Estimated by a model fitted to DFT

compound	theory	remark	result
Cmcm SnSe(010) on P6222 CrSi2(10-10)	estimated r2SCAN+rVV10	-	separation work 1.61 J m-2
hexagonal Ti(0001)/defect chalcopyrite ZnIn₂Se₄(001) interface	estimated r2SCAN+rVV10	this method failed a lab check: work of separation	separation work 2.94 J m-2
fcc Pd(110)/fcc Au(110) interface	estimated r2SCAN+rVV10	-	separation work 3.01 J m-2
CsCl-type HoHg(100)/antiperovskite Na₃OCl(100) interface	estimated r2SCAN+rVV10	this method failed a lab check: work of separation	separation work 2.02 J m-2
hexagonal V₂AlC(0001)/tetragonal AgYTe₂(001) interface	estimated r2SCAN+rVV10	this method failed a lab check: work of separation	separation work 2.05 J m-2
Fm-3m Pd(100) on I41/amd ScVO4(101)	estimated r2SCAN+rVV10	this method failed a lab check: work of separation	separation work 1.16 J m-2
P63/mmc Lu(0001) on Im-3m Fe(110)	estimated r2SCAN+rVV10	-	separation work 3.92 J m-2
Fm-3m PaAs(100) on Ama2 Sr2SnS4(100)	estimated r2SCAN+rVV10	this method failed a lab check: work of separation	separation work 1.01 J m-2
WC-type ZrTe(101̄0)/trigonal Ag₂F(101̄0) interface	estimated r2SCAN+rVV10	-	separation work 0.74 J m-2
orthorhombic Cu₂GeTe₃(010)/tetragonal CdGeAs₂(110) interface	estimated r2SCAN+rVV10	this method failed a lab check: work of separation	separation work 1.02 J m-2
tetragonal BaCu₂O₂(001)/cubic Mg₃NF₃(100) interface	estimated r2SCAN+rVV10	-	separation work 1.64 J m-2
Pd(111)/BaF₂(111) stack	estimated r2SCAN+rVV10	this method failed a lab check: a work of adhesion's change between two substrates	ideal work of separation (W_sep) 0.65 J m-2
orthorhombic Ti₆Ge₅(110)/hexagonal ZrNi₃(0001) interface	estimated r2SCAN+rVV10	-	separation work 3.76 J m-2
K(110) on ZrO2(100) (polar orthorhombic hafnia structure)	estimated r2SCAN+rVV10	this method failed a lab check: a work of adhesion's change between two substrates	ideal work of separation (W_sep) 0.76 J m-2
monoclinic Co₂Al₉(101)/monoclinic V₂O₅(001) interface	estimated r2SCAN+rVV10	this method failed a lab check: work of separation	separation work 2.84 J m-2
I4/mmm Y2BiO2(101) on Fm-3m Au(100)	estimated r2SCAN+rVV10	-	separation work 1.4 J m-2